{"formula": "tantalum tungsten nitride (Ta14WN)", "sg": "P4/mmm", "xc": "ML-r2SCAN meta-GGA", "reflectance (λ = 650 nm) [%]": 53.3}
{"formula": "Y2FeGe3Ir4N", "sg": "F-43m", "xc": "ML-r2SCAN meta-GGA", "reflectance (λ = 650 nm) [%]": 48.6}
{"formula": "SiTe3", "sg": "P21/m", "xc": "ML-r²SCAN+rVV10", "reflectance (λ = 650 nm) [%]": 46.5}
{"formula": "Ga2TiZn intermetallic", "sg": "Fm-3m", "xc": "ML-r2SCAN meta-GGA", "reflectance (λ = 650 nm) [%]": 52.5}
{"formula": "CaYRhAl intermetallic", "sg": "P4mm", "xc": "ML-r2SCAN meta-GGA", "reflectance (λ = 650 nm) [%]": 55.3}
{"formula": "TaCo2 intermetallic", "sg": "P63/mmc", "xc": "ML-r2SCAN meta-GGA", "reflectance (λ = 650 nm) [%]": 60.6}
{"formula": "ScCo6In8 intermetallic", "sg": "R-3", "xc": "ML-r2SCAN meta-GGA", "reflectance (λ = 650 nm) [%]": 50.7}
{"formula": "YTi4In5Mo2Pd4", "sg": "P-31m", "xc": "ML-r2SCAN meta-GGA", "reflectance (λ = 650 nm) [%]": 54.4}
{"formula": "YSrAu2Ga2 intermetallic", "sg": "P-3m1", "xc": "ML-r2SCAN meta-GGA", "reflectance (λ = 650 nm) [%]": 59.9}
{"formula": "ZrTi5MnNb9", "sg": "P-1", "xc": "ML-r2SCAN meta-GGA", "reflectance (λ = 650 nm) [%]": 61.4}
{"formula": "Cd6ScS8", "sg": "Fm-3m", "xc": "ML-r2SCAN meta-GGA", "reflectance (λ = 650 nm) [%]": 12.7}
{"formula": "Mg2ZrTa2Hg4Au6", "sg": "P-6m2", "xc": "ML-r2SCAN meta-GGA", "reflectance (λ = 650 nm) [%]": 60.3}